# Learned estimates of DFT results for known or invented materials

formula, symmetry, theory, electronic contribution to the dielectric constant
Rb₂Ni(H₂P₂O₇)₂·2H₂O, P1̄, ML-r2SCAN+U+rVV10 and HSE06, 2.3